README: all listed values are machine-learned estimates of what the stated method would give and should not be cited as calculations or measurements. Some random noise has been added.

The ML-estimated r²SCAN data give the interfacial segregation energy for one Al atom in an interstitial position at the SiGe(001) face beneath a layer of CoSi2 (remark: an idealized interface) as -3.0 eV.
For a system consisting of Ga on the Si sublattice at the junction of ScSi and Si(111) (remark: an idealized interface), the ML-estimated r²SCAN bulk-to-interface transfer energy (dopant energy at the best interface site minus that in the semiconductor) is -1.14 eV.
The ML-estimated r²SCAN result for the interfacial dopant segregation energy of an interstitial Fe atom at the junction of ZrGe2 (C49) and Si(001) (remark: an idealized interface) is -1.8 eV.
This section concerns the ZrGe/Si(001) heterointerface hosting the B_i defect (remark: an idealized interface), whose segregation energy (minimum dopant energy over interface sites minus its energy within the semiconductor) in ML-estimated r²SCAN is about -4.9 eV.
